Machine-learning estimates, not calculations

When Li on Hf's site next to Nb on Hf's site in monoclinic HfO2 (P21/c) is calculated with ML-estimated hybrid DFT (HSE06), the binding energy (positive if they attract) (Li_Hf(-1) + Nb_Hf(+1) → Li_Hf–Nb_Hf(0)) is 0.47 eV.
When Co migration by the interstitial mechanism in SiC (P63mc) (4H, charge +3) is calculated with ML-DFT (r2SCAN), the migration barrier is 3.02 eV.
When the C–Li complex (C(O)–Li(Al)) in alpha-Al2O3 is calculated with surrogate hybrid DFT (HSE06), the binding energy (positive if they attract) (between neutral defects) is 5.65 eV.